{"formula": "Sr2(PO4)I(11-3) slab", "sg": "P21/c, #14", "xc": "ML-r²SCAN", "E_vac − E_VBM [eV]": 5.93}